Machine-learning estimates, not calculations

According to ML-estimated HSE06, As on N's site next to Mo on Al's site in wurtzite AlN (space group P63mc) (remark: shallow levels aren't counted) has a thermodynamic charge transition level (+1/0) from the valence band of 3.4 eV.
At the ML-estimated HSE06 level, the Nb_Hf-Na_i pair in ferroelectric orthorhombic HfO2 (remark: shallow levels aren't counted) shows a ε(+2/+1) above the valence band maximum of 3.64 eV.
According to ML-predicted HSE06, one S atom in place of a host O atom directly beside Al on the Zr sublattice in monoclinic ZrO2 (remark: shallow levels aren't counted) has a thermodynamic +3/+1 level above the valence band of 2.03 eV.
According to surrogate HSE06, Ba at a site normally held by Ga paired with In at a site normally held by Ga at nearest-neighbour distance in wurtzite GaN (space group P63mc) (remark: shallow levels aren't counted) has a ε(0/-1) above the valence band maximum of 1.06 eV.
At the estimated HSE06 level, Ti occupying one Si site next to a single La atom replacing Si in beta-Si3N4 (remark: shallow levels aren't counted) shows a transition level above valence band (0/-1) of 1.3 eV.
According to ML-HSE06, a substitutional Al dopant next to a vanadium interstitial in elemental silicon-I (remark: shallow levels aren't counted) has a (1+/2+) thermodynamic transition level above the valence band edge of 0.02 eV.
According to ML-estimated HSE06, the nearest-neighbour configuration of Cu substituting for In and one C atom in place of a host As atom in CuAu-I ordered InGaAs2 (space group P-4m2) (an ordered alloy) (remark: shallow levels aren't counted) has a position of the -1/-2 level above the VBM of 0.28 eV.
At the estimated HSE06 level, Re occupying one Mg site paired with the Li_Mg substitutional defect at nearest-neighbour distance in rock-salt MgO (remark: shallow levels aren't counted) shows a (+2/+1) level measured from the valence band maximum of 2.52 eV.
At the estimated HSE06 level, Be at a Si site beside Al in place of one C atom in 4H-SiC (remark: shallow levels aren't counted) shows a E(-1/-2) − E_VBM of 2.19 eV.
According to surrogate HSE06, the C_Te substitutional defect with the Cd interstitial as its nearest neighbour in zinc-blende CdTe (remark: shallow levels aren't counted) has a +2/0 thermodynamic level (from VBM) of 0.03 eV.
According to estimated HSE06, the Al monovacancy next to substitutional Fe on the Al site in alpha-Al2O3 (space group R-3c) (remark: shallow levels aren't counted) has a +3/+2 level relative to the VBM of 0.09 eV.
At the estimated HSE06 level, Ag on the Zr site next to Re substituting for Zr in HfZrO4 (space group Pc) (an ordered alloy) (remark: shallow levels aren't counted) shows a thermodynamic -1/-2 level above the valence band of 3.33 eV.
At the ML-HSE06 level, the O vacancy as a nearest neighbour of Re occupying one Ga site in β-Ga2O3 (remark: shallow levels aren't counted) shows a +5/+4 level, VBM-referenced of 1.03 eV.
At the ML-predicted HSE06 level, a complex of C at a site normally held by Sc and substitutional Sn on the Sc site at nearest-neighbour separation in cubic Sc2O3 (remark: shallow levels aren't counted) shows a transition level above valence band (+2/0) of 3.88 eV.
According to estimated HSE06, the Cl_i defect adjacent to O substituting for C in cubic diamond (C) (remark: shallow levels aren't counted) has a ε(0/-1) above the valence band maximum of 3.28 eV.
According to estimated HSE06, substitutional Cd on the In site as a nearest neighbour of an interstitial F atom in bixbyite In2O3 (space group Ia-3) (remark: shallow levels aren't counted) has a -1/-2 level relative to the VBM of 1.54 eV.